Estimates, from a fitted model

ML-estimated volume per atom [Å³]
K9Y3Ru12O32F2 = 13.10
Li4NBr = 14.12
K2HRhF7 = 14.35
NaSn2Cl5 = 27.1
Ti2.55Hf0.45Hg = 18.16
AlCu2Se2S = 19.92
Zr2Si4Pd = 16.24
Zr5P3C0.8Co0.2 = 16.60
Ba5Sb3 = 42.1
Ag2CoHfS4 = 20.1
Lu2ZnS4 = 22.7
CdH9C4Br2O = 12.16
Cu2PbS2 = 19.02
ErCo2.87Sc0.13B2 = 11.14
KSi3H2N3O2 = 12.28
Ba2YbIrO6 = 14.40
Y3Bi4Pt7 = 20.9
Co1.5Mn1.5P2O8 = 11.33
Al4Cr2H12N2O7 = 9.93
CsCaP2.82As0.18O9 = 15.90
MgGa3B3S10 = 19.56
Dy0.46Ho0.54OF = 13.13
AgGeAs3O7 = 14.52
PtCs4F6O6 = 19.75